Surrogate-model predictions (not calculations).

| formula | symmetry | case | functional | remark | result |
|---|---|---|---|---|---|
| Au2Bi/c-BN(001) contact | - | - | ML-r2SCAN with HSE06 band edges | this method failed a lab check | n-type barrier height 3.22 eV |
| Sc5Mg3 | Im-3 | - | ML-r²SCAN | - | ΔHf 0.02 eV/atom |
| Hf2TeSe | P-6m2 | (0001) facet | ML-BEEF-vdW, on RPBE's structures | - | BEEF-vdW adsorption energy of CO -2.46 eV |
| melt-quenched amorphous Zr0.47Hf0.29Al0.13Si0.11O1.94 | - | - | ML-r2SCAN with HSE06's shift | a learned potential made the glass; this method failed a lab check | predicted band gap energy by the Tauc method 5.33 eV |
| Ca7La4Si2As10 | R3m | - | ML-HSE06 | - | predicted energy band gap 0.33 eV |
| RhBi/O-terminated diamond(001) contact | - | - | ML-r2SCAN with HSE06 band edges | this method failed a lab check | n-type barrier height 2.90 eV |
| MoB/Si(111) contact | - | - | ML-r2SCAN with HSE06 band edges | this method failed a lab check | n-type barrier height 0.59 eV |
| Ge3W2O9 | C2/c | - | ML-r²SCAN | - | ε(0) 17.4 |
| BeMo | Cmce | - | ML-r2SCAN, from the Fermi surface | - | average plasma frequency 4.25 eV |
| Fd-3m Ti2C(110) on Pm-3n V3Ge(110) | - | - | ML-r2SCAN+rVV10 | this method failed a lab check | ideal work of separation (W_sep) 5.50 J/m2 |
| SnF4(001) with a SrMg2Bi2(0001) overlayer | - | - | ML-r2SCAN+rVV10 | this method failed a lab check | ideal work of separation (W_sep) 1.24 J/m2 |
| In7Al8ZnSb16 | P1 | - | ML-HSEsol | - | predicted energy band gap 0.00 eV |